Machine-learning estimates, not calculations

[ML-predicted r2SCAN+rVV10] tetragonal TeO2 (101) with a hexagonal MgTe (10-10) overlayer: W_sep = 0.57 J/m^2
[ML-predicted r2SCAN+rVV10] orthorhombic PdGe (011) with a trigonal Ti2O (01-11) overlayer: W_sep = 2.55 J/m^2
[ML-predicted r2SCAN+rVV10] hexagonal NbB2 (10-11) with a hexagonal Ru (10-10) overlayer: W_sep = 4.95 J/m^2
[ML-predicted r2SCAN+rVV10] tetragonal Sn (101) with a hexagonal Ti (0001) overlayer: W_sep = 2.9 J/m^2
[ML-predicted r2SCAN+rVV10] cubic MgPd (110) with an orthorhombic Ag3Sn (100) overlayer: W_sep = 2.14 J/m^2
[ML-predicted r2SCAN+rVV10] orthorhombic IrGe (001) with a fcc Ni (111) overlayer: W_sep = 3.42 J/m^2
[ML-predicted r2SCAN+rVV10] orthorhombic FeAl3Si2 (001) with a hexagonal TaB2 (10-12) overlayer: W_sep = 3.53 J/m^2
[ML-predicted r2SCAN+rVV10] hexagonal Ti (0001) with an A15 Nb3Au (111) overlayer: W_sep = 4.21 J/m^2
[ML-predicted r2SCAN+rVV10] P-3m1 ZrTe2(0001) on P63/mmc Mo2GaC(0001): W_sep = 1.85 J/m^2
[ML-predicted r2SCAN+rVV10] film of Fe (110) on Ti-terminated Ti2GaC (0001) (211 MAX type) (remark: this method has passed no lab check, and failed one on pairs that react): W_sep = 4.83 J/m^2
[ML-predicted r2SCAN+rVV10] P63/mmc WB2(0001) on Pm-3m YAg(111): W_sep = 3.17 J/m^2
[ML-predicted r2SCAN+rVV10] hexagonal Hf2S (10-12) with a CsCl-type LiTl (100) overlayer: W_sep = 2.38 J/m^2
[ML-predicted r2SCAN+rVV10] wolframite NiWO4 (120) with a hexagonal ZnO (11-20) overlayer: W_sep = 1.43 J/m^2
[ML-predicted r2SCAN+rVV10] Fd-3m YIr2(111) on Pm-3m Ti3InN(111): W_sep = 3.83 J/m^2
[ML-predicted r2SCAN+rVV10] L10 NbIr (100) with a cubic LaB6 (111) overlayer: W_sep = 3.15 J/m^2
[ML-predicted r2SCAN+rVV10] γ-Bi2MoO6 (120) with a tetragonal Bi2O2Se (112) overlayer: W_sep = 0.65 J/m^2